Estimates, from a fitted model

For each compound: ML-estimated band-gap energy [eV]; ML-estimated Young's modulus [GPa]; ML-estimated characteristic Debye temperature [kelvin]
Rb2Ga2SnS6 (rubidium gallium tin sulfide) | 2.72, 32.3, 206
Zn0.3Ga0.63P0.7S0.37 | 2.29, 118, 386
EuZnTeSe4 (Ama2) | 1.27, 45.1, 188
Sr0.9Ba0.1CaGe (strontium barium calcium germanide) | 1.01, 53, 263
CdZrN2 (cadmium zirconium nitride) | 2.22, 210, 432
LiTa3(LuO3)4 | 2.96, 190, 381
PdBS | 1.39, 130, 353
GeSb4S7 | 1.63, 43.8, 229
Li3SnFe5TeO14 | 2.11, 178, 541
CsNdSe2 (cesium neodymium selenide) | 2.95, 53, 199
Cu1.71Ag0.29CdSnSe4 | 0.93, 54, 214
Rb2NaYbBr6 (rubidium sodium ytterbium bromide) | 3.13, 23.0, 146
MgAgP0.95As0.05 | 0.87, 95, 318
NaV3(BO3)4 | 1.91, 142, 592
Mn0.8Cd3.2As2Cl3 | 1.89, 41.9, 187
InCuPO4.75Se0.25 | 2.81, 106, 404